Task: estimate the ML-r2SCAN+rVV10 with HSE06 band edges result for Cmcm InBr(111) on P-4m2 CdZnTe2(100) [zincblende (110)].
Answer: valence-band edge of InBr above that of CdZnTe2 0.14 eV

Task: estimate the ML-r2SCAN+rVV10 with HSE06 band edges result for bismuth phosphate (10-10) [P3_121] covered by lanthanum oxide (0001) [P-3m1].
Answer: valence-band edge of La2O3 above that of BiPO4 1.26 eV

Task: estimate the ML-r2SCAN+rVV10 with HSE06 band edges result for molybdenum ditelluride (0001) [P6_3/mmc] covered by ZrGeTe4(010) [Cmc2_1].
Answer: valence-band edge of ZrGeTe4 above that of MoTe2 0.43 eV

Task: estimate the ML-r2SCAN+rVV10 with HSE06 band edges result for AgScSe2(10-10) [P-3m1] covered by calcium fluoride (111) [Fm-3m].
Answer: valence-band edge of CaF2 above that of AgScSe2 -5.28 eV

Task: estimate the ML-r2SCAN+rVV10 with HSE06 band edges result for CZTS(001) [I-4] covered by Pb2OClF(001) [Cmme].
Answer: valence-band edge of Pb2OClF above that of Cu2ZnSnS4 -1.87 eV

Q: What does ML-r2SCAN+rVV10 with HSE06 band edges give for silicon nitride (11-20) [P6_3/m] covered by lead sulfide (110) [Fm-3m]?
A: The valence-band edge of PbS above that of Si3N4 is 1.82 eV.

Q: What does ML-r2SCAN+rVV10 with HSE06 band edges give for Fm-3m LiBr(100) on Pmc21 AlGaN2(100) [wurtzite (11-20)]?
A: The valence-band edge of LiBr above that of AlGaN2 is -1.11 eV.

Task: estimate the ML-r2SCAN+rVV10 with HSE06 band edges result for tin dioxide (110) [P4_2/mnm] covered by sodium telluride (110) [Fm-3m].
Answer: valence-band edge of Na2Te above that of SnO2 2.19 eV

Task: estimate the ML-r2SCAN+rVV10 with HSE06 band edges result for sodium tetrafluoroaluminate (010) [Cmcm] covered by copper(I) chloride (110) [F-43m].
Answer: valence-band edge of CuCl above that of NaAlF4 4.04 eV

Q: What does ML-r2SCAN+rVV10 with HSE06 band edges give for barium hexafluorogermanate (01-12) [R-3m] covered by indium monoselenide (0001) [P-6m2]?
A: The valence-band edge of InSe above that of BaGeF6 is 4.87 eV.

Q: What does ML-r2SCAN+rVV10 with HSE06 band edges give for beryllium telluride (110) [F-43m] covered by selenium dioxide (100) [P4_2/mbc]?
A: The valence-band edge of SeO2 above that of BeTe is -3.53 eV.

Q: What does ML-r2SCAN+rVV10 with HSE06 band edges give for calcium metaborate (101) [Pbcn] covered by PtGeSe(010) [Pca2_1]?
A: The valence-band edge of PtGeSe above that of CaB2O4 is 2.71 eV.

Q: What does ML-r2SCAN+rVV10 with HSE06 band edges give for P21/c Pb2O3(100) on Fm-3m GeTe(100)?
A: The valence-band edge of Pb2O3 above that of GeTe is -1.92 eV.

Task: estimate the ML-r2SCAN+rVV10 with HSE06 band edges result for BaAgP(11-20) [P6_3/mmc] covered by calcium sulfide (100) [Fm-3m], fit 2.
Answer: valence-band edge of CaS above that of BaAgP -2.17 eV

Q: What does ML-r2SCAN+rVV10 with HSE06 band edges give for Amm2 La4O4Se3(110) on Fddd BaAu2P4(001)?
A: The valence-band edge of La4O4Se3 above that of BaAu2P4 is -0.83 eV.

Q: What does ML-r2SCAN+rVV10 with HSE06 band edges give for lutetium oxide (110) [Ia-3] covered by magnesium telluride (11-20) [P6_3mc]?
A: The valence-band edge of MgTe above that of Lu2O3 is 1.87 eV.

Task: estimate the ML-r2SCAN+rVV10 with HSE06 band edges result for Ba4As2O(101) [I4/mmm] covered by lithium fluoride (100) [Fm-3m].
Answer: valence-band edge of LiF above that of Ba4As2O -6.43 eV

Task: estimate the ML-r2SCAN+rVV10 with HSE06 band edges result for P4mm PbTiO3(100) on P2/c InTaO4(010).
Answer: valence-band edge of PbTiO3 above that of InTaO4 1.76 eV

Task: estimate the ML-r2SCAN+rVV10 with HSE06 band edges result for strontium selenide (100) [Fm-3m] covered by CaMg2Bi2(0001) [P-3m1].
Answer: valence-band edge of CaMg2Bi2 above that of SrSe 2.48 eV

Q: What does ML-r2SCAN+rVV10 with HSE06 band edges give for silicon(100) [Fd-3m] covered by TiPtSn(110) [F-43m], fit 3?
A: The valence-band edge of TiPtSn above that of Si is -0.01 eV.

Q: What does ML-r2SCAN+rVV10 with HSE06 band edges give for gallium selenide (0001) [P-6m2] covered by hafnium oxide (010) [Pbca]?
A: The valence-band edge of HfO2 above that of GaSe is -2.84 eV.

Task: estimate the ML-r2SCAN+rVV10 with HSE06 band edges result for P63/mmc WS2(0001) on Pnma BaI2(101).
Answer: valence-band edge of WS2 above that of BaI2 0.97 eV

Task: estimate the ML-r2SCAN+rVV10 with HSE06 band edges result for magnesium stannide (111) [Fm-3m] covered by LaSb5O12(10-14) [R-3m].
Answer: valence-band edge of LaSb5O12 above that of Mg2Sn -3.86 eV

Task: estimate the ML-r2SCAN+rVV10 with HSE06 band edges result for zinc telluride (100) [F-43m] covered by Cu2CdSnTe4(001) [I-42m].
Answer: valence-band edge of Cu2CdSnTe4 above that of ZnTe -0.19 eV

Q: What does ML-r2SCAN+rVV10 with HSE06 band edges give for SrMg2As2(0001) [P-3m1] covered by antimony selenide (100) [Pnma], fit 2?
A: The valence-band edge of Sb2Se3 above that of SrMg2As2 is -0.99 eV.

Q: What does ML-r2SCAN+rVV10 with HSE06 band edges give for I-42d CuBS2(110) on Cmc21 Ge2ON2(110)?
A: The valence-band edge of CuBS2 above that of Ge2ON2 is 1.62 eV.

Q: What does ML-r2SCAN+rVV10 with HSE06 band edges give for calcium manganite (010) [Pnma] covered by strontium titanate (100) [Pm-3m]?
A: The valence-band edge of SrTiO3 above that of CaMnO3 is 0.13 eV.

Task: estimate the ML-r2SCAN+rVV10 with HSE06 band edges result for indium phosphide (110) [F-43m] covered by rubidium hydride (100) [Fm-3m], fit 2.
Answer: valence-band edge of RbH above that of InP -0.91 eV

Task: estimate the ML-r2SCAN+rVV10 with HSE06 band edges result for zinc sulfide (110) [F-43m] covered by calcium metaniobate (010) [Pbcn].
Answer: valence-band edge of CaNb2O6 above that of ZnS -2.44 eV

Task: estimate the ML-r2SCAN+rVV10 with HSE06 band edges result for Bi2GeO5(100) [Cmc2_1] covered by magnesium sulfide (100) [Fm-3m].
Answer: valence-band edge of MgS above that of Bi2GeO5 1.38 eV

Task: estimate the ML-r2SCAN+rVV10 with HSE06 band edges result for manganese phosphorus trisulfide (001) [C2/m] covered by Ba3As2O8(0001) [R-3m].
Answer: valence-band edge of Ba3As2O8 above that of MnPS3 0.92 eV

Task: estimate the ML-r2SCAN+rVV10 with HSE06 band edges result for indium monoselenide (0001) [P6_3/mmc] covered by rubidium selenide (110) [Fm-3m].
Answer: valence-band edge of Rb2Se above that of InSe 0.87 eV